# Machine-learning estimates for possibly hypothetical materials

We ran ML-DFT-HSE06 on a-Si$_{36.2}$Sc$_{1.5}$O$_{37.4}$N$_{24.9}$ (remark: a learned potential made the glass) and found that its estimated gap with tail states is 4.28 eV.

When C$_{23}$H$_{40}$N$_{2}$O$_{5}$ in P1, #1 is calculated with ML-r2SCAN+rVV10, the hole mass is 17.1 m_e.

When an Au dopant on a Mg site (Au$_{Mg}$) in LiMg$_{21}$Zn$_{3}$BiTe$_{24}$S$_{2}$ in C2, #5 is calculated with an ML model of the study of a defect (r2SCAN+rVV10, against HSE06's band edges) (remark: further charges may be stable), the defect's formation energy in mid-gap, under the growth that favours it is 0.77 eV.

When the UAl$_{2}$Ge (001) surface in P4/mmm, #123 is calculated with an ML model of the study of adsorption in HSE06+D4 (starting from r2SCAN's structures), the adsorption energy of H by HSE06+D4 is -0.12 eV.

When SnIBr in Pnma, #62 is calculated with ML-r2SCAN+rVV10 (remark: without LO-TO splitting), the top optical phonon is 162 cm⁻¹.

We ran ML-DFT-r2SCAN on LaY$_{3}$Ni$_{8}$Ge$_{8}$ in I4/mmm, #139 and found that its resistivity at 300 K is 37.9 μΩ cm.

We ran ML-DFT-HSE06 on the CdAl$_{2}$GeAs$_{4}$ (132) surface in I$\bar{4}$, #82 (from the bulk band edges) and found that its ionization potential is 5.40 eV.

When KNbO3/BaHf0.25Ti0.75O3 on NdGaO3(001) is calculated with an ML model of a dielectric-dependent hybrid + SOC (remark: this method failed a lab check), the electron barrier from the first layer into the second is 0.59 eV.

We ran ML-r2SCAN+U on Ba$_{5}$Y$_{8}$Ni$_{4}$O$_{21}$ in I4/m, #87 and found that its mean electron mass is 3.1 electron masses.

When Pm-3m Ba3SnO(111) on R-3m B(11-20), fit 2 is calculated with ML-r2SCAN+rVV10 (remark: this method failed a lab check), the work of separation is 2.33 J/m².

We ran ML-DFT-HSE06 on Zn vacancy in Be2Zn6CdSe3S6 in P21/m (remark: further charges may be stable) and found that its transition level above valence band (0/-1) is 0.77 eV.

When a-La$_{21.7}$Si$_{18.5}$O$_{40.7}$N$_{19.2}$ is calculated with an ML model of a learned potential, the density is 5.00 g/cm³.

We ran ML-r2SCAN with HSE06 band edges on the β-Ga$_{2}$O$_{3}$ (100)–HfZn$_{2}$ interface (remark: this method failed a lab check) and found that its electron barrier is 0.09 eV.

When the neutral N vacancy (V$_{N}$) in Sr$_{2}$YSnN$_{3}$ in P6$_{3}$mc, #186 (nitrogen-rich environment) is calculated with ML-DFT-r2SCAN, the defect formation energy is 2.14 eV.

We ran ML-DFT-r2SCAN on Na$_{2}$MgSn$_{2}$Se$_{6}$ in C2/m, #12 and found that its electronic permittivity by r2SCAN is 6.68.

When Mn3Fe4Ta6O24 in P-1 is calculated with ML-DFT-HSE06, the electronic permittivity is 4.74.

We ran ML-DFT-r2SCAN on La$_{2}$Ir$_{2}$AsPO$_{2}$ in P4mm, #99 and found that its energy of formation is -2.13 eV per atom.

When ZrMoN$_{2}$ in P6$_{3}$/mmc, #194 is calculated with ML-DFT-r2SCAN, the estimated band gap is 0.00 eV.

We ran ML-r2SCAN+U+rVV10 on FeInAs2O6 in C2/c, #15 (remark: without LO-TO splitting) and found that its top optical phonon is 812 cm⁻¹.

When CuPb11Sn4Bi16 in P1 is calculated with ML-HSEsol, the energy of formation is 0.04 eV per atom.

We ran ML-r2SCAN+rVV10 on Ba4OSe3 in Pmm2 and found that its hole mass is 1.08 m_e.

When SrMnNiP$_{2}$ in I$\bar{4}$m2, #119 is calculated with ML-DFT-r2SCAN, the shear modulus is 39.4 GPa.

When the Ca$_{2}$SnO$_{4}$ (301) surface in I4/mmm, #139 (from the bulk band edges) is calculated with ML-DFT-HSE06, the ionization potential is 6.58 eV.

We ran ML-DFT-r2SCAN on the PdTe$_{2}$ (0001) surface in P$\bar{3}$m1, #164 and found that its adsorption energy of H by r2SCAN is 0.45 eV.